Learned estimates of DFT results for real and hypothetical materials (not simulated directly).

ML-r²SCAN+U gives trigonal InGaUCl6 in P-31c, trigonal a bulk modulus of 13.2 GPa.